We used a machine-learned model to estimate what the named method would give for every value below; these are not calculations or measurements. Some random noise has been added.

Entry for a defect pair in hexagonal La2O3 with Nb at an interstitial site next to an extra Ni atom between lattice sites: ML-estimated HSE06 binding energy (energy released when two neutral defects form a neutral pair) = 1.11 eV.
ML-estimated r2SCAN predicts the relaxed interfacial work of separation for CrB-type YSi(111) covered first with a sheet density of 1.3e15 B atoms per cm² and then with Cr(110) (remark: not checked against measurements) to be about 2.9 J/m2.
Turning to Cd on the La sublattice next to H occupying one O site in La2O3 (remark: all defects neutral), the ML-estimated HSE06 binding energy amounts to 0.9 eV.
The predicted total association energy (energy released when the vacancy and all dopants come together, all species neutral) for a cluster of three Be and one Ga substituted next to a vacancy in Ge, using ML-estimated HSE06, is 2.6 eV.
